Estimated by a model fitted to DFT

Calculations on Nd2O2Te(103) grown on Ar(110) with estimated r²SCAN+rVV10 yield an ideal work of separation (W_sep) of 0.13 J/m2.
With estimated r²SCAN+rVV10, we obtain for P63/mcm Hf5Ge3(0001) on P-3m1 La2O2Se(0001) (remark: this method failed a lab check: work of separation) an ideal work of separation (W_sep) of 1.76 J/m2.
Calculations on Fm-3m CaSe(100) on Pnma BiF3(100) with estimated r²SCAN+rVV10 yield an ideal work of separation (W_sep) of 0.83 J/m2.
Calculations on W2B(001) grown on ZnAl2Se4(001) with estimated r²SCAN+rVV10 (remark: this method failed a lab check: work of separation) yield an ideal work of separation (W_sep) of 2.33 J/m2.
Calculations on P63/mmc Co(10-11) on Fddd TiSi2(010) with estimated r²SCAN+rVV10 yield an ideal work of separation (W_sep) of 3.93 J/m2.
Calculations on TiB(210) grown on TaN(11-20) (P-62m) with estimated r²SCAN+rVV10 yield an ideal work of separation (W_sep) of 3.43 J/m2.
Calculations on monoclinic BiVO4(11-1) grown on La3TaO7(001) with estimated r²SCAN+rVV10 yield an ideal work of separation (W_sep) of 0.98 J/m2.
Calculations on Au(100) grown on YGe3(001) with estimated r²SCAN+rVV10 yield an ideal work of separation (W_sep) of 2.21 J/m2.
With estimated r²SCAN+rVV10, we obtain for Zr5Si3(10-10) grown on Ta4AlC3(0001) an ideal work of separation (W_sep) of 4.47 J/m2.
With estimated r²SCAN+rVV10, we obtain for TaN(10-10) (P-6m2) grown on SrSe(100) (remark: this method failed a lab check: work of separation) an ideal work of separation (W_sep) of 0.6 J/m2.
Calculations on CoGa(110) grown on Ca3BiN(110) with estimated r²SCAN+rVV10 (remark: this method failed a lab check: work of separation) yield an ideal work of separation (W_sep) of 1.17 J/m2.
Calculations on CoPt(001) grown on GaAs(100) with estimated r²SCAN+rVV10 (remark: this method failed a lab check: work of separation) yield an ideal work of separation (W_sep) of 3.1 J/m2.